Surrogate-model predictions for known or invented materials (not first-principles results)

Mg3Cd2Si2P10 (P-1, triclinic) / ML-r2SCAN (remark: without LO-TO splitting) / maximum zone-center phonon frequency (no LO-TO splitting) 520 cm-1
Mg8CoCu (P-31m, trigonal) / ML-r²SCAN+rVV10 / modulus of elasticity in shear 28 GPa
BaSi2B2C14 (Cm, monoclinic) / ML-r²SCAN, quasi-harmonic to first order / direction-averaged linear expansion coefficient αL(300 K) computed with the r2SCAN functional 3 ×10⁻⁶ K⁻¹
BaCuInS3 (Cmcm, orthorhombic) / ML-r2SCAN / ion-clamped dielectric constant (r²SCAN) 7.3
La2CeZr6B4Ru (Pbam) / ML-r2SCAN / compression modulus 94 GPa
MgSO4·H2O (C2/c), V on Mg's site / ML-HSE06 (remark: further charges may be stable) / (0/-) level relative to the valence band maximum 6.8 eV
Ga(010) bonded to BaO-terminated BaTiO3(001) (cubic perovskite structure) / ML-r²SCAN+rVV10 with HSE06 band edges / n-type Schottky barrier 1.3 eV
a-Ta2O5-La2O3-SiO2 (26.1 mol% La2O3 and 19.8 mol% SiO2, balance Ta2O5) / ML-r²SCAN+rVV10 (remark: a learned potential made the glass) / ρ 6.9 g/cm^3
Mg2Pd3Zn (Cmmm) / ML-PBEsol / ρ(300 K) 4.0 μΩ cm
Al2SiO5 (P1) / ML-r²SCAN, averaged at 300 K, over all directions / ⟨mh*⟩ 5 m_0
Sn(SeO3)2 (P21/c, monoclinic), chlorine on the oxygen site (Cl_O), optimal growth conditions for forming the defect / ML-r²SCAN with HSE06 band edges (remark: further charges may be stable) / E_form (EF at midgap) 1.8 eV
Cs4Zr2P2OF18 (Pbcn) / ML-r²SCAN+rVV10 / modulus of elasticity in shear 10 GPa